Machine-learning estimates, not calculations

Q: What does surrogate HSE give for a pair made of interstitial Ni and interstitial H in zinc-blende ZnS?
A: The binding energy (positive if they attract) (H_i(+1) + Ni_i(+1) → H_i–Ni_i(+2)) is -0.34 eV.

Q: What does estimated HSE give for a pair made of a Zn substitutional on Ge and a N substitutional on O in quartz-type GeO<sub>2</sub>?
A: The binding energy (positive if they attract) (N_O(0) + Zn_Ge(-2) → N_O–Zn_Ge(-2)) is 0.12 eV.